Approximate values from a learned model (not first-principles results)

[ML-r²SCAN] cubic AgInLaRh (F-43m): plasma frequency = 4.69 eV